Read every value below as a machine-learned estimate of what the stated method would give, not as a calculation or measurement. Some random noise has been added.

In ML-predicted HSE06, the binding energy of the complex for neutral defects (energy released on pairing) associated with the Na_Ge–Cr_i pair in zinc-blende Si0.5Ge0.5 (F-43m, no. 216, an ordered alloy) is 2.5 eV.
ML-predicted HSE06 predicts the incremental binding energy (separate cluster and interstitial minus the combined complex, all neutral) for one Cl atom in an interstitial position bound to the Sb4V complex in diamond cubic elemental silicon (Fd-3m, no. 227) to be 0.3 eV.
Density functional theory with ML-predicted HSE06 puts the E_bind (neutral pair from neutral constituents, positive = bound) for a defect pair of interstitial Al and a substitutional W atom in α-Ge at 2.0 eV.
Within ML-predicted HSE06, the pair binding energy (positive = bound) for neutral defects for a Cl–O defect pair (Cl_i–O_Si) in silicon-I comes to 3.2 eV.
The complex binding energy for neutral defects (positive = bound) for the Ga_Ge–Te_Ge pair in diamond-cubic germanium (Fd-3m), according to ML-predicted HSE06, is 1.68 eV.
Result for the complex formed when the Cr_i defect joins a cluster of three As substituted next to a vacancy in Si-I, ML-predicted HSE06 level, incremental binding energy (separate cluster and interstitial minus the combined complex, all neutral): 1.9 eV.
The ML-predicted HSE06 data give the pairing energy (neutral defects, energy released on pairing) for W on Si's site next to interstitial O in diamond cubic Si (Fd-3m) as 0.6 eV.
In the case of the vanadium interstitial attached to a monovacancy with one Mg substituted in its first shell in diamond-cubic Ge (remark: all defects neutral), the stepwise interstitial binding energy from ML-predicted HSE06 is 2.4 eV.
We report the ML-predicted HSE06 binding energy (energy released on pairing) for neutral defects for the Pd–Ti complex (Pd_{Si}–Ti_{Si}) in Si-I as 1.9 eV.
Checked the ML-predicted HSE06 pairing energy for neutral pair from neutral constituents (> 0 is attractive) for the Re–Ru complex (Re$_{Ge}$–Ru$_{Ge}$) in zinc-blende SiGe (F$\bar{4}$3m, #216, ordered mixed crystal) and got 0.53 eV.
With exchange and correlation described by ML-predicted HSE06, the binding energy (positive if they attract) (between neutral defects) for a F_i-Sc_Si pair in zinc-blende Si0.5Ge0.5 (F-43m, ordered alloy) is 1.63 eV.
In ML-predicted HSE06, the binding energy (positive if they attract) (between neutral defects) associated with the H-Mn pair (HGe–MnGe) in germanium (Ge) is 1.2 eV.
